Surrogate-model predictions

estimated HSE run on cubic scandium oxide, (C(O)–B(Sc)) defect complex (remark: shallow levels aren't counted) finished: (2+/0) thermodynamic transition level above the valence band edge = 3.64 eV
surrogate HSE run on InGaZnO₄ (IGZO) in No. 10, (Ta(Zn)–Al(Ga)) defect complex, modeled as an ordered alloy (remark: shallow levels aren't counted) finished: (3+/2+) thermodynamic transition level above the valence band edge = 2.4 eV
surrogate HSE run on low quartz (silica), (Oᵢ–B(Si)) defect complex (remark: shallow levels aren't counted) finished: (+/0) thermodynamic transition level above the valence band edge = 1.23 eV
surrogate HSE run on fluorite ceria, (Niᵢ–As(Ce)) defect complex (remark: shallow levels aren't counted) finished: (+/-) thermodynamic transition level above the valence band edge = 2.53 eV
ML-estimated HSE run on 4H-silicon carbide in No. 186, (Pt(Si)–C(Si)) defect complex (remark: shallow levels aren't counted) finished: (2-/3-) thermodynamic transition level above the valence band edge = 3.03 eV
ML-HSE run on GaAs (gallium arsenide), (Crᵢ–Cd(Ga)) defect complex (remark: shallow levels aren't counted) finished: (+/0) thermodynamic transition level above the valence band edge = 0.47 eV
estimated HSE run on β-gallium oxide, (Fᵢ–Hf(Ga)) defect complex (remark: shallow levels aren't counted) finished: (+/0) thermodynamic transition level above the valence band edge = 0.8 eV
surrogate HSE run on molybdenite (molybdenum disulfide) in No. 194, (v(S)–Te(S)) defect complex (remark: shallow levels aren't counted) finished: (-/2-) thermodynamic transition level above the valence band edge = 1.37 eV
ML-estimated HSE run on anatase titanium dioxide, (Hf(Ti)–Be(Ti)) defect complex (remark: shallow levels aren't counted) finished: (+/0) thermodynamic transition level above the valence band edge = 0.8 eV
estimated HSE run on ZnSe (zinc selenide), (Y(Zn)–Cl(Se)) defect complex (remark: shallow levels aren't counted) finished: (2+/0) thermodynamic transition level above the valence band edge = 2.19 eV
ML-HSE run on rutile germanium dioxide, (Cᵢ–B(Ge)) defect complex (remark: shallow levels aren't counted) finished: (0/-) thermodynamic transition level above the valence band edge = 3.65 eV
ML-HSE run on α-Al2O3 in R-3c, Al on O's site next to interstitial H (remark: shallow levels aren't counted) finished: (4+/2+) thermodynamic transition level above the valence band edge = 3.01 eV